Approximate values from a learned model for possibly hypothetical materials:

With ML-HSE06, we obtain for Mg<sub>5</sub>CaP<sub>2</sub>O<sub>14</sub> in Cmm2 a predicted bandgap energy of 5.74 eV.